Neural-network predictions for real and hypothetical materials:

ML-HSE06+SOC gives the ZnS₁₋ₓTeₓ (x = 0.5)/AlₓGa₁₋ₓAs (x = 0.3125) heterojunction, pseudomorphic on InP(001) (remark: this method failed a lab check) a conduction band discontinuity ΔE_c (positive if higher in Al₀.₃₁₂₅Ga₀.₆₈₇₅As) of -0.41 eV.

ML-r²SCAN gives Ca2Ga3Si (Pmm2) a shear modulus G of 46.6 GPa.

ML-RPBE predicts that the (011) face of MoNi₂Zr (Pmc2₁) has a CO adsorption energy using the revised PBE functional of Hammer, Hansen and Nørskov of -2.06 eV.

an ML model of the study of a defect (r²SCAN, against HSE06's band edges, with one trapped carrier's self-interaction removed) predicts that the Mn_{Zn} defect in SSe₇Zn₈ (F4̄3m) (remark: further charges may be stable) has a ΔH_f of the defect at E_F = E_VBM + E_g/2 in its most favorable growth limit of -0.04 eV.

ML-evGW0 predicts that GaGd₆O₂₄Pr₃Te₃ (P23) (remark: 4f levels left out) has an estimated E_g of 5.56 eV.

ML-r²SCAN+rVV10 predicts that AlCl₄LiO₆S₃ (Pnma) has a hole effective mass m_p* of 10.2 m0.

ML-r²SCAN gives Zr8Pd9Sn7 (F-43m) a ħω_p of 1.47 eV.

ML-r²SCAN predicts that Ag₂Pd₃Zn₂ (C2/m) has a shear modulus G of 39.1 GPa.

ML-HSE06 predicts that the (010) face of S₄Se₂Si (Pbam) (from the bulk band edges) has an IP of 6.17 eV.

ML-r²SCAN+rVV10 gives BaIn₂ORh (P2₁/m) a formation energy from the elements of -1.14 eV atom⁻¹.

ML-r²SCAN+U predicts that O₂₂Ti₁₃ (P1̄) has an average electron effective mass of 9.8 m0.

ML-r²SCAN with HSE06 band edges predicts that the V_{Li} defect in Br₄Li₂Mg (Cmmm) (remark: further charges may be stable) has a (0/1-) defect level above the top of the valence band of 1.33 eV.

ML-r²SCAN gives the V_{O}⁰ defect in Fe₂O₃ (C2/m) (O-rich conditions) a defect formation enthalpy ΔH_f of 3.58 eV.

ML-r²SCAN gives the interface between ScPt₃ and aluminum antimonide (001) an areal energy density of the interface of 0.06 J m-2.

ML-r²SCAN gives the (312̄) face of C₄Mg₂Ti₃ (C2/m) a work function of 4.04 eV.

ML-r²SCAN gives the (010) surface of Ge4MnGa2S6F4 (Cmce) (from the bulk band edges) an IP of 6.09 eV.

ML-r²SCAN gives Ag₈Mg₃Sr₃Zn₄ (C2/m) a ħω_p of 4.63 eV.

ML-r²SCAN+rVV10 predicts that non-crystalline (Ta₂O₅)₀.₄(ZrO₂)₀.₅₁₉(Al₂O₃)₀.₀₆₇(Lu₂O₃)₀.₀₁₅ (remark: a learned potential made the glass) has a formation energy E_f of -3.26 eV atom⁻¹.

an ML model of a dielectric-dependent hybrid+SOC gives the BaHfₓGe₁₋ₓO₃ (x = 0.75)/potassium tantalate heterojunction, pseudomorphic on Ba₀.₅Pb₀.₅ZrO₃(001) (remark: this method failed a lab check) a conduction band discontinuity ΔE_c (positive if higher in KTaO₃) of -2.03 eV.

ML-r²SCAN, quasi-harmonic to first order gives AsNi₂Si₃Te₄Ti₃ (P3m1) an average linear CTE at 300 K (r2SCAN) of 11.2 ×10⁻⁶ K⁻¹.

ML-r²SCAN+rVV10 gives a pair of La_Se and Se_La antisite defects in LaSe₂ (C2) (charge: 0) a formation energy of a pair of neighbouring anti-site defects of 5.70 eV.

ML-r²SCAN gives an isolated Ni impurity in Au a solution energy E_sol (elemental solute reference) of 0.54 eV.

ML-r²SCAN gives Ni₂RhTi₄ (Fd3̄m) a bulk modulus of 171 GPa.

ML-r²SCAN predicts that the (112) face of O₆SeSr₂Zn (P2₁/c) has an IP of 6.51 eV.